These calculated values have been blurred a little, so none is exact.

The value we adopt for the approximate r²SCAN (VASP, on a learned potential's structure, mesh ang: 27) segregation energy per defect of the Cu Σ5(100) twist boundary with V_Cu at the loose site is about -0.56 eV.
This section concerns the Cu Σ11(113) GB in a 3× cell co-doped with C (interstitial site 1 plus loose substitutional site) and S (tight substitutional site), whose segregation energy per defect in approximate r²SCAN (VASP, on a learned potential's structure, coarse mesh) is -0.39 eV.
This section concerns the Ir Σ17(223) GB with H_i (site 2) + C_i (site 3) + N_Ir (loose site) + P_Ir (tight site), whose segregation energy per defect in approximate LDA (VASP, on a learned potential's structure, mesh ang: 21, spin orbit: True) is -1.0 eV.
With the approximate r²SCAN (VASP, on a learned potential's structure, cutoff ev: 450, mesh ang: 32, semicore: True) functional, the segregation energy per defect for the vacancy-containing Σ3(111) Mo grain boundary (small-volume atomic site vacant) works out to -2.8 eV.
Using approximate r²SCAN (Ansatz, on a learned potential's structure, coarse mesh), we find that the segregation energy per defect for a Σ11(113) GB in Cu with interstitial S (site 2) and substitutional O (compressed site) in a 2× supercell is about -0.1 eV.
Method: approximate r²SCAN (Ansatz, relaxing); property: segregation energy per defect; structure: a Σ5(210) grain boundary in Cu with Si in hole 1; value: about -0.23 eV.
For the N-doped Ir Σ19(331) grain boundary (interstitial site 1), the segregation energy per defect at the approximate r²SCAN level of theory is -1.5 eV.
The approximate r²SCAN (VASP, on a learned potential's structure, mesh ang: 32) functional places the segregation energy per defect for Rh Σ11(113) with P_Rh at the tight GB site (cell ×2) at 0.05 eV.
System: a (101̄2) grain boundary of ruthenium whose interstitial holes 1 and 3 are both filled by O; functional: approximate r²SCAN; segregation energy per defect: about -2.08 eV.
With approximate r²SCAN, the segregation energy per defect for the Ru (202̄1) GB with S_i (site 1) + O_Ru (loose site) is about -1.17 eV.
If you need the segregation energy per defect for a Σ11(332) Mo grain boundary with S segregated to interstitial site 2, approximate HSE06 (Ansatz, on a learned potential's structure, mesh ang: 32) gives -2.5 eV.
Approximate r²SCAN predicts the segregation energy per defect for a (101̄1) grain boundary in Ru with vacancies at both the loose site and the tight site to be -2.68 eV.
For the segregation energy per defect for a Σ3(111) grain boundary in W with H in hole 1, the approximate r²SCAN (VASP, on a learned potential's structure, cutoff ev: 450, mesh ang: 32, semicore: True) value is -1.25 eV.
For a Σ5(210) grain boundary in Ir with Cl for its roomy atom, the approximate r²SCAN (Ansatz, on a learned potential's structure, mesh ang: 24, spin orbit: True) segregation energy per defect is -2.05 eV.
Q: What is the approximate HSE06 (Ansatz, on a learned potential's structure, mesh ang: 24) segregation energy per defect for a Σ7(123) grain boundary in Rh with O at interstitial site 2? A: about -0.60 eV.
